Values estimated by a neural network for known or invented materials (not calculations).

amorphous Ta53Si24Bi23 oxide
functional: ML-r2SCAN+rVV10
remark: a learned potential made the glass
formation energy per atom: -2.72 eV/atom

a-Fe<sub>0.64</sub>Ni<sub>0.16</sub>B<sub>0.14</sub>Zr<sub>0.06</sub>
functional: ML-r2SCAN
remark: a learned potential made the glass
formation energy per atom: 0.01 eV/atom

amorphous Ge54Ca28B18 oxide
functional: ML-r2SCAN+rVV10
remark: a learned potential made the glass
formation energy per atom: -2.27 eV/atom

amorphous In84Mg11Ge5 oxide
functional: ML-r2SCAN+rVV10
remark: a learned potential made the glass
formation energy per atom: -1.87 eV/atom

a-Co<sub>0.81</sub>Ge<sub>0.09</sub>Zr<sub>0.07</sub>Si<sub>0.03</sub>
functional: ML-r2SCAN
remark: a learned potential made the glass
formation energy per atom: -0.02 eV/atom

non-crystalline lutetium tantalum oxynitride (Lu<sub>0.65</sub>Ta<sub>0.35</sub>O<sub>0.442</sub>N<sub>0.939</sub>)
functional: ML-r2SCAN+rVV10
remark: a learned potential made the glass
formation energy per atom: -2.17 eV/atom

non-crystalline B-N (40 at.% N, balance B, mass density 2.618 g cm⁻³)
functional: ML-r2SCAN+rVV10
remark: a learned potential made the glass
formation energy per atom: -0.66 eV/atom

non-crystalline Ta<sub>0.64</sub>Si<sub>0.31</sub>Ti<sub>0.05</sub>O<sub>2.32</sub>
functional: ML-r2SCAN+rVV10
remark: a learned potential made the glass
formation energy per atom: -3.01 eV/atom

amorphous Ge52Nb48 oxide
functional: ML-r2SCAN+rVV10
remark: a learned potential made the glass
formation energy per atom: -2.28 eV/atom

non-crystalline Si<sub>0.65</sub>P<sub>0.35</sub>O<sub>2.17</sub>
functional: ML-r2SCAN+rVV10
remark: a learned potential made the glass
formation energy per atom: -2.69 eV/atom

amorphous H-C-Si (34 at.% C and 20 at.% Si, balance H, mass density 2.225 g cm⁻³)
functional: ML-r2SCAN+rVV10
remark: a learned potential made the glass
formation energy per atom: 0.01 eV/atom

amorphous B73Mg14Si13 oxide
functional: ML-r2SCAN+rVV10
remark: a learned potential made the glass
formation energy per atom: -2.64 eV/atom

non-crystalline Nb<sub>0.51</sub>Ta<sub>0.3</sub>Ti<sub>0.19</sub>O<sub>2.4</sub>
functional: ML-r2SCAN+rVV10
remark: a learned potential made the glass
formation energy per atom: -2.97 eV/atom

amorphous In73Sn14Zn13 oxide
functional: ML-r2SCAN+rVV10
remark: a learned potential made the glass
formation energy per atom: -1.75 eV/atom

amorphous Ti38Cr37Nb25 oxide
functional: ML-r2SCAN+rVV10
remark: a learned potential made the glass
formation energy per atom: -2.75 eV/atom

non-crystalline Si<sub>0.63</sub>Al<sub>0.3</sub>Zr<sub>0.07</sub>O<sub>1.85</sub>
functional: ML-r2SCAN+rVV10
remark: a learned potential made the glass
formation energy per atom: -3.05 eV/atom

amorphous Si72B15P13 oxide
functional: ML-r2SCAN+rVV10
remark: a learned potential made the glass
formation energy per atom: -2.81 eV/atom

amorphous Zn89Pt11 oxide
functional: ML-r2SCAN+rVV10
remark: a learned potential made the glass
formation energy per atom: -1.55 eV/atom

non-crystalline Ba<sub>0.3</sub>Si<sub>0.28</sub>Sr<sub>0.25</sub>Bi<sub>0.17</sub>O<sub>1.36</sub>
functional: ML-r2SCAN+rVV10
remark: a learned potential made the glass
formation energy per atom: -2.88 eV/atom

non-crystalline Al<sub>0.77</sub>Sr<sub>0.12</sub>Ti<sub>0.11</sub>O<sub>1.5</sub>
functional: ML-r2SCAN+rVV10
remark: a learned potential made the glass
formation energy per atom: -3.26 eV/atom

non-crystalline Se<sub>0.43</sub>Si<sub>0.32</sub>S<sub>0.25</sub>
functional: ML-r2SCAN+rVV10
remark: a learned potential made the glass
formation energy per atom: -0.45 eV/atom

non-crystalline Si<sub>0.46</sub>Al<sub>0.34</sub>Zn<sub>0.2</sub>O<sub>1.63</sub>
functional: ML-r2SCAN+rVV10
remark: a learned potential made the glass
formation energy per atom: -2.81 eV/atom

non-crystalline SiNH (atomic ratio Si:N:H = 63:21:16, mass density 2.060 g cm⁻³)
functional: ML-r2SCAN+rVV10
remark: a learned potential made the glass
formation energy per atom: -0.19 eV/atom

amorphous Ge10Se36Ti54
functional: ML-r2SCAN+rVV10
remark: a learned potential made the glass
formation energy per atom: -0.88 eV/atom